Machine-learning estimates, not calculations

We ran ML-predicted r2SCAN+rVV10 on CaZn2As2(10-11) (P-3m1)/Nd2O2Se(01-11) (P-3m1) and found that its interface separation energy is 1 J m-2.
When Ru7B3(10-10) (P63mc)/InI(010) (Cmcm) is calculated with ML-predicted r2SCAN+rVV10 (remark: this method failed a lab check: work of separation), the interface separation energy is 1.6 J m-2.
We ran ML-predicted r2SCAN+rVV10 on RuAl(110) (Pm-3m)/SrMg2As2(10-11) (P-3m1) (remark: this method failed a lab check: work of separation) and found that its interface separation energy is 1.5 J m-2.
When Th(110) (Fm-3m)/WB2(10-12) (P63/mmc) is calculated with ML-predicted r2SCAN+rVV10, the interface separation energy is 3.4 J m-2.
When ZrTe3(001) (P21/m)/Ge(110) (Fd-3m) is calculated with ML-predicted r2SCAN+rVV10 (remark: this method failed a lab check: work of separation), the interface separation energy is 0.6 J m-2.
When Cu(110) (Fm-3m)/RuO2(101) (P42/mnm) is calculated with ML-predicted r2SCAN+rVV10, the interface separation energy is 1.9 J m-2.
We ran ML-predicted r2SCAN+rVV10 on Pm-3m HoHg(100) on I41/a CaZnF4(001) (remark: this method failed a lab check: work of separation) and found that its interface separation energy is 2.3 J m-2.
We ran ML-predicted r2SCAN+rVV10 on Pm-3m BaSnO3(100) on Pnma ThS2(100) and found that its interface separation energy is 1.4 J m-2.
We ran ML-predicted r2SCAN+rVV10 on BaTe3(001) (P-421m)/Bi2GeO5(100) (Cmc21) and found that its interface separation energy is 0.6 J m-2.
When Mg(0001) (P63/mmc)/Co2B(110) (I4/mcm) is calculated with ML-predicted r2SCAN+rVV10, the interface separation energy is 3 J m-2.
When Pm-3m BaNbO3(100) on Pm-3m KNiF3(100) is calculated with ML-predicted r2SCAN+rVV10 (remark: this method failed a lab check: work of separation), the interface separation energy is 2.2 J m-2.
When Hf3Si2(100) (P4/mbm)/BiFeO3(11-20) (R3c) is calculated with ML-predicted r2SCAN+rVV10 (remark: this method failed a lab check: work of separation), the interface separation energy is 3.7 J m-2.
When Ti2AlC(0001) (P63/mmc)/BaCO3(001) (Pnma) is calculated with ML-predicted r2SCAN+rVV10 (remark: this method failed a lab check: work of separation), the interface separation energy is 1 J m-2.
We ran ML-predicted r2SCAN+rVV10 on Pb(111) deposited on VSi2(0001) (remark: this method has passed no lab check, and failed one on pairs that react) and found that its work of interfacial separation per unit area is 1.4 J m-2.
When YCo5(11-21) (P6/mmm)/ScNiSb(110) (F-43m) is calculated with ML-predicted r2SCAN+rVV10 (remark: this method failed a lab check: work of separation), the interface separation energy is 2.9 J m-2.
When Im-3m W(110) on I4/mmm OsAl2(001) is calculated with ML-predicted r2SCAN+rVV10 (remark: this method failed a lab check: work of separation), the interface separation energy is 4.1 J m-2.
We ran ML-predicted r2SCAN+rVV10 on R-3m RbTbS2(10-14) on I-42m Cu2CdSiTe4(110) and found that its interface separation energy is 0.5 J m-2.
We ran ML-predicted r2SCAN+rVV10 on W2C(010) (Pbcn)/Ti2O(0001) (P-3m1) and found that its interface separation energy is 5.5 J m-2.
We ran ML-predicted r2SCAN+rVV10 on YGe(111) (Cmcm)/Be(0001) (P63/mmc) and found that its interface separation energy is 2.1 J m-2.
When Pt(100) (Fm-3m)/NaLuS2(0001) (R-3m) is calculated with ML-predicted r2SCAN+rVV10 (remark: this method failed a lab check: work of separation), the interface separation energy is 0.7 J m-2.
We ran ML-predicted r2SCAN+rVV10 on Pm-3m LaZn(110) on P21/m HfS3(001) (remark: this method failed a lab check: work of separation) and found that its interface separation energy is 2 J m-2.
We ran ML-predicted r2SCAN+rVV10 on Pm-3m Ti3AlN(110) on I41/amd Sn(100) and found that its interface separation energy is 3.2 J m-2.
We ran ML-predicted r2SCAN+rVV10 on R-3m Sb(0001) on C2/m NbTe2(20-1) and found that its interface separation energy is 0.3 J m-2.
We ran ML-predicted r2SCAN+rVV10 on NbTe2(20-1) (C2/m)/CoGe(001) (C2/m) and found that its interface separation energy is 1.4 J m-2.